monoclinic YMgRhF8 in P21/m, no. 11 by ML-r2SCAN => effective mass of a hole (m*h) 16.5 m_e